Rough figures, taken from calculations and perturbed at random

{"compound": "InGaZnO₄", "space_group": "P2/m, #10", "system": "Si–vacancy defect pair (SiGa–VIn), alloy in an ordered configuration", "method": "approximate HSE06", "remark": "Si_Ga–v_In(0) can rearrange into a lower defect; Si_Ga–v_In can rearrange into a lower defect; the host may rearrange around v_In(0)", "binding energy for neutral defects (> 0 is attractive) [eV]": 2.47}
{"compound": "4H-SiC", "space_group": "P6₃mc, #186", "system": "B–C defect pair (B_C–Cᵢ)", "method": "approximate HSE06", "remark": "B_C–C_i(+1) has rearranged away from the named sites", "binding energy for B_C⁻ + Cᵢ²⁺ ⇌ (B_C-Cᵢ)⁺ (> 0 is attractive) [eV]": 3.44}